Estimates for ideal, clean interfaces

Task: estimate the ML-predicted r2SCAN+rVV10 result for P42/mnm MoO2(101) on Cmcm ZrSi2(001).
Answer: work of separation 2.35 J/m²